Machine-learning estimates, not calculations

Crystal & Symmetry & Case & Theory & Remark & Result \\
\hline
zinc-blende GaAs & - & Cl_As-Te_As complex & surrogate HSE06 & shallow levels aren't counted & transition level above valence band (+3/+1) 0.62 eV \\
diamond cubic Si & Fd-3m & As on Si's site next to interstitial Fe & surrogate HSE06 & shallow levels aren't counted & +2/+1 ionization level above the VBM 0.29 eV \\
alpha-GaN & - & Fe substituting for Ga paired with a Te_N substitution & surrogate HSE06 & - & stabilization energy of the pair in Fe_Ga(-1) + Te_N(+1) → Fe_Ga–Te_N(0) 1.11 eV \\
w-AlN & - & C_N-Li_i pair & estimated HSE06 & - & defect-pair binding energy for C_N(+3) + Li_i(+1) → C_N–Li_i(+4) -0.55 eV \\
Si3N4 & - & +2 state of interstitially diffusing Zn, β-phase & ML-estimated r2SCAN & - & diffusion barrier 0.04 eV \\
corundum (Al2O3) & - & C_Al substitutional defect and an interstitial Li atom on neighbouring sites & surrogate HSE06 & shallow levels aren't counted & thermodynamic -2/-3 level above the valence band 6.81 eV \\
4H-SiC & P63mc & Na-on-C substitution with the Ti_Si substitutional defect as its nearest neighbour & ML-estimated HSE06 & shallow levels aren't counted & transition level above valence band (0/-1) 1.46 eV \\
monoclinic HfO2 & - & Ba_Hf-O_i pair & estimated HSE06 & - & fixed-charge binding energy (q = 0) 1.6 eV \\
bulk 2H-MoS2 & - & sodium at a molybdenum site beside fluorine on the sulfur site & ML-predicted HSE06 & shallow levels aren't counted & 0/-1 charge-state transition energy above the VBM 0.36 eV \\
alpha-quartz SiO2 & - & complex of a single C atom replacing Si and N at an interstitial site at nearest-neighbour separation & estimated HSE06 & shallow levels aren't counted & +2/+1 level below the conduction band minimum 7.06 eV \\
argutite (GeO2) & - & Ga on Ge's site next to Na on Ge's site & estimated HSE06 & - & binding energy (positive if they attract) (between neutral defects) 1.05 eV \\
NiSi & Pnma & vacancy-mediated Cl_Ni (V_Ni partner), orthorhombic & surrogate r2SCAN & - & energy barrier for diffusion (excluding formation) 2.17 eV \\
Hf0.5Zr0.5O2 in hafnia's polar orthorhombic form, with Hf and Zr in alternate (001) planes & - & beryllium replacing a hafnium atom paired with a zinc atom occupying a zirconium site & estimated HSE06 & - & energy gain upon Be_Hf(-1) + Zn_Zr(-1) → Be_Hf–Zn_Zr(-2) 0.98 eV \\
monoclinic ZrO2 & - & nearest-neighbor pair of a H atom at an interstitial site and Na in place of one Zr atom & surrogate HSE06 & shallow levels aren't counted & location of ε(0/-2) above the valence band edge 1.44 eV \\
cubic Y2O3 & Ia-3 & Cl_O-Mo_Y complex & ML-HSE06 & shallow levels aren't counted & distance of the +3/+2 level below the conduction band 3.53 eV \\
wurtzite BeO & - & N_O-S_O complex & surrogate HSE06 & - & binding energy (attraction positive) for N_O(-1) + S_O(-2) → N_O–S_O(-3) -0.72 eV \\
rhombohedral LaAlO3 & - & complex of a single Lu atom replacing La and Zr on the Al sublattice at nearest-neighbour separation & ML-predicted HSE06 & - & pair binding energy at total charge +1 0.12 eV \\
zinc-blende GaP & - & Sc on the Ga sublattice directly beside a vacancy on the Ga sublattice & surrogate HSE06 & - & stabilization energy of the pair in Sc_Ga(0) + v_Ga(-2) → Sc_Ga–v_Ga(-2) 0.19 eV \\
rock-salt MgO & - & single B atom replacing Mg in the first coordination shell of Cd substituting for Mg & ML-estimated HSE06 & shallow levels aren't counted & distance of the -1/-2 level below the conduction band 0.24 eV \\
zinc-blende AlAs & F-43m & Nb_Al-O_As complex & ML-HSE06 & - & neutral-state association energy 1.13 eV \\
InGaZnO4 & P2/m & Zr_Ga substitutional defect in the first coordination shell of substitutional Ge on the In site, an ordered alloy & ML-estimated HSE06 & - & binding energy (positive if they attract) (Fermi level at mid-gap) -0.18 eV \\
BN & F-43m & Be_B-Li_i complex & surrogate HSE06 & - & binding energy (positive if they attract) (Be_B(-1) + Li_i(+1) → Be_B–Li_i(0)) 1.25 eV \\
Ge-I & - & S on Ge's site next to interstitial Ni & estimated HSE06 & - & binding energy for E_F pinned at the valence band's top 0.1 eV \\
fluorite CeO2 & - & Ca-on-Ce substitution immediately neighbouring an extra Na atom between lattice sites & ML-predicted HSE06 & - & pair binding energy (Ca_Ce(-2) + Na_i(+1) → Ca_Ce–Na_i(-1)) 0.68 eV \\